Estimates, from a fitted model

For each compound: ML-estimated temperature of fusion [K]; ML-estimated highest zone-center phonon frequency [cm⁻¹]; ML-estimated Debye temperature [kelvin]; ML-estimated formation enthalpy [eV/atom]; ML-estimated CTE [10⁻⁶/K]
As5S14Y: 656 466 210 -0.37 20
EuF6K3: 1229 427 280 -3.45 21
Br6Cl2Ni3Rb2: 848 302 150 -1.17 29
Hg3Sb2Se2: 656 194 130 -0.15 20
Br2MnO4Rb2: 758 802 180 -1.52 37
CrI6K3: 747 207 120 -1.21 34
HfNb3S6: 1955 423 360 -1.45 10
BrCuIn2Se3: 1073 227 180 -0.63 12